Estimates for ideal, clean interfaces

* Fm-3m MgS(100) on Pnma Ba3GeO(010): estimated r2SCAN+rVV10 separation work 0.8 J/m^2
* Fm-3m ScS(100) on P21/m V2O5(001): estimated r2SCAN+rVV10 (remark: this method failed a lab check: work of separation) separation work 2 J/m^2
* cubic VN(100)/tetragonal Sn(101) interface: estimated r2SCAN+rVV10 separation work 0.9 J/m^2
* tetragonal CaCrO4(100)/cubic GeTe(110) interface: estimated r2SCAN+rVV10 separation work 0.5 J/m^2
* cubic LaSn3(110)/trigonal Nd2O2S(0001) interface: estimated r2SCAN+rVV10 (remark: this method failed a lab check: work of separation) separation work 0.8 J/m^2
* cubic ZrRu(110)/cubic TaC(100) interface: estimated r2SCAN+rVV10 separation work 3.3 J/m^2
* cubic NbC(100)/trigonal CaCd2As2(0001) interface: estimated r2SCAN+rVV10 (remark: this method failed a lab check: work of separation) separation work 0.9 J/m^2
* trigonal Ta2C(01-11)/orthorhombic RuB2(110) interface: estimated r2SCAN+rVV10 separation work 4.4 J/m^2
* cubic Na(110)/rhombohedral CuRhO2(01-12) interface: estimated r2SCAN+rVV10 (remark: this method failed a lab check: work of separation) separation work 1.4 J/m^2
* P4/mmm FeNi(001) on Fd-3m LaRu2(100): estimated r2SCAN+rVV10 separation work 3.7 J/m^2
* orthorhombic TiGe2(010)/cubic Ti3InN(100) interface: estimated r2SCAN+rVV10 separation work 3 J/m^2
* monoclinic Pt5Se4(001)/hexagonal Zr5Al3C(10-10) interface: estimated r2SCAN+rVV10 separation work 2.8 J/m^2
* orthorhombic Sr3GeO(001)/cubic GaAs(110) interface: estimated r2SCAN+rVV10 separation work 1.1 J/m^2
* CuZn(110)/Al2O3(0001) (corundum type) stack: estimated r2SCAN+rVV10 (remark: this method failed a lab check: a work of adhesion's change between two substrates) ideal work of separation (W_sep) 1.2 J/m^2
* orthorhombic Pd2B(110)/hexagonal Zn(0001) interface: estimated r2SCAN+rVV10 separation work 2.3 J/m^2
* P6/mmm YB2(10-10) on Fd-3m YNi2(111): estimated r2SCAN+rVV10 separation work 4.3 J/m^2
* orthorhombic Pt2Ge3(100)/orthorhombic Ni2Si(101) interface: estimated r2SCAN+rVV10 separation work 2.8 J/m^2
* SiO2(110) (I-42d)/tetragonal Ba3SiO5(001) interface: estimated r2SCAN+rVV10 separation work 2.5 J/m^2
* P63/mmc La(0001) on R-3 MgPSe3(0001): estimated r2SCAN+rVV10 (remark: this method failed a lab check: work of separation) separation work 1.7 J/m^2
* hexagonal Ti(10-10)/cubic Co2FeGa(100) interface: estimated r2SCAN+rVV10 separation work 4.8 J/m^2
* Fd-3m LaPt2(111) on Pbam Ca2SnO4(010): estimated r2SCAN+rVV10 (remark: this method failed a lab check: work of separation) separation work 2.6 J/m^2
* tetragonal Mo5Si3(110)/tetragonal MoO2(100) interface: estimated r2SCAN+rVV10 separation work 2.6 J/m^2
* orthorhombic Nb5B6(010)/cubic LaMg(110) interface: estimated r2SCAN+rVV10 separation work 3.2 J/m^2
* P-4m2 AlInAs2(100) [zincblende (110)] on I4/mmm SrO2(001): estimated r2SCAN+rVV10 separation work 1.4 J/m^2